Surrogate-model predictions for possibly hypothetical materials.

We ran ML-r²SCAN on YAl₄Co₅Sn₇Pt [C2] and found that its absorption cross section per unit volume of a small sphere in water from 700 to 1350 nm is 3.90 μm²/μm³.